Calculated results with some random noise added

crystal; space group; case; method; remark; result
Rh; Fm-3m; Ti migration by the vacancy mechanism, fcc, on Rh's site, paired with a vacancy of Rh; approximate r2SCAN; -; long-range migration barrier (in all three dimensions) 1.77 eV
HfZrO4; Pc; Mg on Hf's site next to Mg on Hf's site, an ordered alloy; approximate HSE06; "the host may rearrange around Mg_Hf–Mg_Hf(0); the host may rearrange around Mg_Hf–Mg_Hf(-2)"; position of the 0/-2 level above the VBM 1.46 eV
monoclinic HfO2; -; complex of S in place of one O atom and substitutional Ta on the Hf sublattice; approximate HSE06; "some electrons of S_O–Ta_Hf(-2) may be the host's own; a level of S_O–Ta_Hf may be missing"; complex binding energy for total charge -2 0.61 eV
BN; -; Cl_i carrying total charge +1, zinc-blende; approximate r2SCAN; -; migration barrier (in all three dimensions) 3.45 eV
Ge; -; As_int in charge state +1, diamond-cubic; approximate HSE06; -; hopping barrier for long-range diffusion (in all three dimensions) 0.22 eV
cubic Y2O3; Ia-3; aluminum substituting for yttrium paired with a hafnium atom occupying an yttrium site; approximate HSE06; -; transition level above valence band (0/-1) 5.53 eV
hafnon (HfSiO4); -; first-neighbour pair formed by the P_Si substitutional defect and P occupying one Si site; approximate HSE06; -; transition level below conduction band (+2/0) 1.67 eV
rutile SnO2; -; complex of a niobium atom occupying a tin site and antimony in place of one tin atom; approximate HSE06; -; fixed-charge binding energy for Nb_Sn(+1) + Sb_Sn(+1) + e⁻ → Nb_Sn–Sb_Sn(+1) -0.34 eV
SiC; -; Mo_i(0), 4H; approximate HSE06; "The lowest form's or the saddle's largest moves, in the smaller cell and then in HSE06, add up to over 0.8 Å, so HSE06's value is less sure; If the spin changes on the way, to 2 unpaired electrons, the barrier in r2SCAN could be as low as 3.34 eV"; kinetic barrier to long-range diffusion (within the (0 0 1) plane) 3.9 eV
monoclinic ZrO2; -; vacancy left by a missing Zr atom with Nb occupying one Zr site as its nearest neighbour; approximate HSE06; v_Zr can rearrange into a lower defect; binding energy (positive if they attract) (Nb_Zr(+1) + v_Zr(-4) → Nb_Zr–v_Zr(-3)) 1.2 eV
Al2O3; C2/m; migration of interstitial In, θ-phase, charge +3; approximate HSE06; "The r2SCAN search in the smaller supercell gave a path whose top lies 0.5 eV above this path's highest saddle in that same cell; In r2SCAN a form with the displaced host atom further from the guest, or the host further rearranged, lies up to 0.5 eV below the lowest compact form; The r2SCAN search in 100 sites also met a path whose top is at only about 0.8 eV"; kinetic barrier to long-range diffusion (along [0 1 0]) 1.32 eV
zinc-blende InP; -; P atom occupying an In site paired with substitutional Se on the P sublattice; approximate HSE06; -; binding energy (positive if they attract) (Fermi level at the valence band's top) -1.05 eV